Estimates for ideal, clean interfaces

| Compound | Theory | Remark | Result |
|---|---|---|---|
| NdPO4 (001) (P21/c) on LuVO4 (100) (I41/amd) | surrogate r²SCAN+rVV10 | - | work per unit area to separate the interface into two free surfaces 1.22 J/m^2 |
| Fm-3m NaCl(100) on C2/m Lu2Si2O7(110) | surrogate r²SCAN+rVV10 | - | work per unit area to separate the interface into two free surfaces 0.56 J/m^2 |
| TiB2 (0001) (P6/mmm) on BeO (10-10) (P63mc) | surrogate r²SCAN+rVV10 | this method failed a lab check: work of separation | work per unit area to separate the interface into two free surfaces 1.98 J/m^2 |
| Ir4Si5 (001) (P21/m) on Y3Ge5 (011) (Fdd2) | surrogate r²SCAN+rVV10 | - | work per unit area to separate the interface into two free surfaces 2.56 J/m^2 |
| NbC (100) (Fm-3m) on Ra (100) (Im-3m) | surrogate r²SCAN+rVV10 | - | work per unit area to separate the interface into two free surfaces 0.99 J/m^2 |
| V3Si (110) (Pm-3n) on Ti2GaN (0001) (P63/mmc) | surrogate r²SCAN+rVV10 | - | work per unit area to separate the interface into two free surfaces 4.2 J/m^2 |
| W (111) (Pm-3n) on PbF2 (111) (Fm-3m) | surrogate r²SCAN+rVV10 | this method failed a lab check: work of separation | work per unit area to separate the interface into two free surfaces 1.74 J/m^2 |
| Fm-3m NdTe(100) on Fm-3m KBr(100) | surrogate r²SCAN+rVV10 | this method failed a lab check: work of separation | work per unit area to separate the interface into two free surfaces 0.55 J/m^2 |
| P6322 Ni3N(0001) on R-3m Bi4Te3(10-14) | surrogate r²SCAN+rVV10 | this method failed a lab check: work of separation | work per unit area to separate the interface into two free surfaces 2.35 J/m^2 |
| SrPd5 (11-21) (P6/mmm) on Ti3B4 (001) (Immm) | surrogate r²SCAN+rVV10 | - | work per unit area to separate the interface into two free surfaces 3.95 J/m^2 |
| LaMg2 (100) (Fd-3m) on TaB2 (10-12) (P6/mmm) | surrogate r²SCAN+rVV10 | - | work per unit area to separate the interface into two free surfaces 3.51 J/m^2 |
| Bi2Se3 (0001) (R-3m) on BaF2 (111) (Fm-3m) | surrogate r²SCAN+rVV10 | - | work per unit area to separate the interface into two free surfaces 0.34 J/m^2 |
| R-3 CaMgC2O6(10-11) on R-3m NaScO2(0001) | surrogate r²SCAN+rVV10 | - | work per unit area to separate the interface into two free surfaces 1.1 J/m^2 |
| V8N (100) (P42/mnm) on Al (100) (Fm-3m) | surrogate r²SCAN+rVV10 | - | work per unit area to separate the interface into two free surfaces 4.15 J/m^2 |
| Pmmn Cu3Al(001) on P21/c TaON(100) | surrogate r²SCAN+rVV10 | this method failed a lab check: work of separation | work per unit area to separate the interface into two free surfaces 1.4 J/m^2 |
| Tb (10-11) (P63/mmc) on TaB2 (10-12) (P6/mmm) | surrogate r²SCAN+rVV10 | - | work per unit area to separate the interface into two free surfaces 3.86 J/m^2 |
| P4/mmm MnPt(101) on Fm-3m Al(100) | surrogate r²SCAN+rVV10 | - | work per unit area to separate the interface into two free surfaces 3.48 J/m^2 |
| Nb2C (100) (Pnma) on BiVO4 (11-1) (C2/c) | surrogate r²SCAN+rVV10 | this method failed a lab check: work of separation | work per unit area to separate the interface into two free surfaces 2.41 J/m^2 |
| Cu3Al (100) (Pmmn) on Ti6O (10-10) (P-31c) | surrogate r²SCAN+rVV10 | - | work per unit area to separate the interface into two free surfaces 3.49 J/m^2 |
| NiB (010) (Cmcm) on VB2 (10-11) (P6/mmm) | surrogate r²SCAN+rVV10 | - | work per unit area to separate the interface into two free surfaces 3.06 J/m^2 |
| GeO2 (10-11) (P3121) on Rb2PbCl6 (110) (Fm-3m) | surrogate r²SCAN+rVV10 | - | work per unit area to separate the interface into two free surfaces 0.32 J/m^2 |
| RbHoSe2 (10-14) (R-3m) on KHoS2 (10-11) (R-3m) | surrogate r²SCAN+rVV10 | - | work per unit area to separate the interface into two free surfaces 0.41 J/m^2 |
| HfB2 (10-11) (P6/mmm) on ScNiBi (110) (F-43m) | surrogate r²SCAN+rVV10 | this method failed a lab check: work of separation | work per unit area to separate the interface into two free surfaces 2.55 J/m^2 |
| Cu6Sn5 (001) (C2/c) on BiAlO3 (11-20) (R3c) | surrogate r²SCAN+rVV10 | this method failed a lab check: work of separation | work per unit area to separate the interface into two free surfaces 1.11 J/m^2 |
| YSi2 (10-10) (P6/mmm) on PdHg (110) (P4/mmm) | surrogate r²SCAN+rVV10 | - | work per unit area to separate the interface into two free surfaces 1.91 J/m^2 |
| Ti5Si3 (10-10) (P63/mcm) on TlCl (100) (Pm-3m) | surrogate r²SCAN+rVV10 | this method failed a lab check: work of separation | work per unit area to separate the interface into two free surfaces 1.03 J/m^2 |
| Mo2B (001) (I4/mcm) on Pt2Si (100) (I4/mmm) | surrogate r²SCAN+rVV10 | - | work per unit area to separate the interface into two free surfaces 4.31 J/m^2 |
| AgMg(110) on YVO4(110) (zircon structure) | surrogate r²SCAN+rVV10 | this method failed a lab check: a work of adhesion's change between two substrates | reversible work per unit area to separate the interface into two free surfaces 0.84 J/m^2 |
| YbIn (110) (Pm-3m) on Nb3Te (110) (Pm-3n) | surrogate r²SCAN+rVV10 | - | work per unit area to separate the interface into two free surfaces 3.03 J/m^2 |
| LaZn5 (11-21) (P6/mmm) on V3Sb (110) (Pm-3n) | surrogate r²SCAN+rVV10 | - | work per unit area to separate the interface into two free surfaces 3.65 J/m^2 |
| HfRu (100) (Pm-3m) on Zr3GeO8 (001) (I-42m) | surrogate r²SCAN+rVV10 | this method failed a lab check: work of separation | work per unit area to separate the interface into two free surfaces 4.06 J/m^2 |
| Fd-3m Ti2C(100) on P-62m TaN(11-20) | surrogate r²SCAN+rVV10 | - | work per unit area to separate the interface into two free surfaces 3.15 J/m^2 |